Predictions of a model fitted to DFT

At the ML-r²SCAN level, ScTa<sub>3</sub>Nb<sub>3</sub>InFe<sub>8</sub> (Pm, monoclinic) shows a solar absorptance at zero transmittance of 41.8 %.

At the ML-r²SCAN level, Pd<sub>2</sub>InGa<sub>6</sub> (Immm, orthorhombic) shows a solar absorptance at zero transmittance of 26.8 %.